BiYRh4 (F-43m) by ML-r²SCAN => elastic modulus c44 76.6 GPa
GaSiSbO6 (P42nm) by ML-HSE => refractive index anisotropy (Δn) 0.078